Estimated by a model fitted to DFT

[ML-r2SCAN+rVV10] Ru(0001)/Fe4N(111): ideal work of separation = 5.57 J/m^2
[ML-r2SCAN+rVV10] Ba3SnO(100)/PdCu3(100): ideal work of separation = 2.12 J/m^2
[ML-r2SCAN+rVV10] NbGe2(0001)/Sm(0001): ideal work of separation = 2.96 J/m^2
[ML-r2SCAN+rVV10] RuO2(101)/LiC(011) (remark: this method failed a lab check: work of separation): ideal work of separation = 1.72 J/m^2